Calculated results with some random noise added

monoclinic HfO2 [P21/c], 1NN complex of the Cu interstitial with substitutional S on the O site by approximate HSE06 (remark: a level of S_O–Cu_i may be missing) → pair binding energy at total charge +4 -0.5 eV
GaAs [F-43m], Li migration by the interstitial mechanism, zinc-blende, charge +1 by approximate r2SCAN → migration energy (in all three dimensions) 1 eV
hexagonal La2O3, Zr substituting for La next to a vacancy on the La sublattice by approximate HSE06 (remark: the host may rearrange around Zr_La–v_La(+1); the host may rearrange around v_La(0)) → binding energy (positive if they attract) (Zr_La(+1) + v_La(0) → Zr_La–v_La(+1)) 0.6 eV
C [Fd-3m], 0 state of Ni on interstitial sites, diamond-cubic by approximate r2SCAN → migration barrier (in all three dimensions) 0.25 eV
TiO2, Co interstitial in charge state +3, anatase, unpaired electrons: 2 by approximate r2SCAN → migration energy (in all three dimensions) 1.43 eV
α-Al2O3, C on O's site next to Ga on Al's site by approximate HSE06 → binding energy (attraction positive) for C_O(-2) + Ga_Al(0) → C_O–Ga_Al(-2) 1.22 eV
monoclinic ZrO2 [P21/c], nearest-neighbour configuration of interstitial F and C on the O sublattice by approximate HSE06 (remark: C_O–F_i(0) can rearrange into a lower defect; the host may rearrange around C_O–F_i(0); C_O–F_i can rearrange into a lower defect; F_i can rearrange into a lower defect) → pair binding energy at total charge 0 1.84 eV
Ga2O3 [C2/m], B substituting Ga and migrating via a Ga vacancy carrying total charge -3, β-phase by approximate r2SCAN → activation energy for migration (along [0 1 0]) 2.1 eV